Al3Au5 [Cmmm], neutral Al vacancy defect, aluminum chemical potential at its upper limit | ML-r2SCAN meta-GGA | formation energy: 0.3 eV
Na2SnTe3 [Imm2], neutral Te vacancy defect, tellurium chemical potential at its upper limit | ML-r²SCAN+rVV10 | formation energy: 0.8 eV